Neural-network predictions for real and hypothetical materials (not first-principles results)

ML-r2SCAN with HSE06's shift run on Si26.1Bi6.1Al3.6O59.8N4.5 glass (remark: a learned potential made the glass; this method failed a lab check) finished: estimated optical band gap (Tauc) = 4.6 eV